Surrogate-model predictions

Task: estimate the ML-HSE06 result for Cu_i–Re_Si in 4H-SiC.
Answer: binding energy (positive if they attract) (Fermi level at mid-gap) 0.52 eV

Task: estimate the ML-estimated HSE06 result for N_O–Cu_Zr in baddeleyite (ZrO2).
Answer: binding energy (positive if they attract) (between neutral defects) 3.54 eV

Task: estimate the ML-estimated HSE06 result for W_Ca–C_F in alpha-CaF2 (remark: shallow levels aren't counted).
Answer: transition level below conduction band (+4/+3) 6.22 eV

Q: What does estimated HSE06 give for C on In's site next to a vacancy of In in bixbyite In2O3 (Ia-3) (remark: shallow levels aren't counted)?
A: The transition level below conduction band (+1/0) is 0.77 eV.

Q: What does ML-predicted HSE06 give for N migration by the vacancy mechanism in HfO2 (P21/c) (monoclinic, on O's site, paired with a vacancy of O, charge -1)?
A: The migration barrier is 3.36 eV.

Task: estimate the surrogate r2SCAN result for interstitial Cu diffusion in α-quartz SiO2 (2+ charge state).
Answer: migration barrier 0.12 eV

Q: What does estimated HSE06 give for P_O–As_O in hexagonal GeO2?
A: The binding energy (positive if they attract) (As_O(+1) + P_O(+1) → As_O–P_O(+2)) is 2.01 eV.

Q: What does ML-HSE06 give for Fe_i–La_Si in sinoite (Si2N2O)?
A: The binding energy (positive if they attract) (La_Si(-1) + Fe_i(+1) → La_Si–Fe_i(0)) is 1.36 eV.

Task: estimate the surrogate HSE06 result for Fe_i–Mg_Sn in rutile SnO2 (P42/mnm, No. 136).
Answer: binding energy (positive if they attract) (between neutral defects) 5.2 eV

Task: estimate the surrogate HSE06 result for Na_La–I_O in A-La2O3.
Answer: binding energy (positive if they attract) (I_O(+1) + Na_La(0) → I_O–Na_La(+1)) 2.08 eV

Q: What does ML-estimated HSE06 give for In on Si's site next to Nb on Zr's site in ZrSiO4 (I41/amd)?
A: The binding energy (positive if they attract) (between neutral defects) is 3.74 eV.

Task: estimate the ML-estimated HSE06 result for Sr_In–Si_In in zinc-blende InP (F-43m, No. 216).
Answer: binding energy (positive if they attract) (Fermi level at the valence band's top) 0.39 eV

Task: estimate the surrogate HSE06 result for Si_As–Nb_Ga in CuAu-I ordered InGaAs2 (P-4m2, No. 115) (chemically ordered alloy).
Answer: binding energy (positive if they attract) (Fermi level at mid-gap) 0.82 eV

Task: estimate the ML-predicted HSE06 result for Sc_Si–Be_Si in zinc-blende SiGe (F-43m, No. 216) (chemically ordered alloy).
Answer: binding energy (positive if they attract) (Fermi level at the valence band's top) 0.11 eV

Task: estimate the surrogate HSE06 result for vanadium at an interstitial site paired with an Y-for-Al substitution in w-AlN (remark: shallow levels aren't counted).
Answer: transition level above valence band (+1/0) 4.1 eV

Task: estimate the surrogate HSE06 result for Y_Ti–Al_Ti in anatase TiO2 (I41/amd, No. 141) (remark: shallow levels aren't counted).
Answer: transition level above valence band (+1/0) 0.73 eV

Task: estimate the surrogate HSE06 result for Sc_Zn–Ga_Se in zinc-blende ZnSe (remark: shallow levels aren't counted).
Answer: transition level above valence band (+1/0) 0.69 eV

Task: estimate the surrogate HSE06 result for Ag on Si's site next to interstitial H in β-Si3N4 (P63/m) (remark: shallow levels aren't counted).
Answer: transition level above valence band (-1/-2) 2.14 eV

Q: What does estimated HSE06 give for Ni_i–Lu_Si in Si-I (remark: shallow levels aren't counted)?
A: The transition level above valence band (+1/0) is 0.46 eV.

Task: estimate the ML-predicted HSE06 result for Y_Si–Re_Hf in hafnon (HfSiO4) (remark: shallow levels aren't counted).
Answer: transition level above valence band (0/-1) 4.34 eV

Task: estimate the surrogate HSE06 result for Hf_Sn–F_O in alpha-SnO (P4/nmm, No. 129).
Answer: binding energy (positive if they attract) (F_O(+1) + Hf_Sn(0) → F_O–Hf_Sn(+1)) 0 eV

Q: What does estimated r2SCAN give for Zr migration by the interstitial mechanism in GaP (F-43m) (zinc-blende, charge +2)?
A: The migration barrier is 1.75 eV.

Q: What does ML-predicted HSE06 give for Sn_Zn–Ca_Zn in sphalerite ZnTe?
A: The binding energy (positive if they attract) (Ca_Zn(0) + Sn_Zn(+2) → Ca_Zn–Sn_Zn(+2)) is 0.08 eV.

Q: What does estimated HSE06 give for Na on Hf's site next to Si on O's site in HfZrO4 (Pc) (an ordered alloy) (remark: shallow levels aren't counted)?
A: The transition level below conduction band (+1/-1) is 2.1 eV.

Q: What does estimated HSE06 give for F_i–Nb_Zn in indium gallium zinc oxide (InGaZnO4) (P2/m, No. 10) (chemically ordered alloy) (remark: shallow levels aren't counted)?
A: The transition level above valence band (+2/+1) is 2.42 eV.

Task: estimate the ML-predicted HSE06 result for Ge on Zn's site next to interstitial Mn in wurtzite ZnO (P63mc) (remark: shallow levels aren't counted).
Answer: transition level above valence band (+2/+1) 1.91 eV

Task: estimate the ML-HSE06 result for Ga_Al–B_Al in theta-Al2O3 (C2/m, No. 12).
Answer: binding energy (positive if they attract) (Fermi level at the conduction band's bottom) 0.03 eV

Q: What does ML-estimated HSE06 give for N_i–Ca_W in 2H-WSe2 (P63/mmc, No. 194) (remark: shallow levels aren't counted)?
A: The transition level above valence band (+1/0) is 0.19 eV.

Q: What does ML-estimated HSE06 give for interstitial Hf diffusion in zinc-blende BAs (neutral charge state)?
A: The migration barrier is 2.63 eV.

Task: estimate the ML-estimated HSE06 result for Sb_Sr–Ge_Ti in tetragonal SrTiO3.
Answer: binding energy (positive if they attract) (Fermi level at the conduction band's bottom) -0.06 eV

Task: estimate the ML-HSE06 result for Mn_i–V_O in beta-Ga2O3 (remark: shallow levels aren't counted).
Answer: transition level above valence band (+4/+3) 1.79 eV

Task: estimate the ML-estimated HSE06 result for interstitial Zr diffusion in bixbyite Sc2O3 (4+ charge state).
Answer: migration barrier 2.29 eV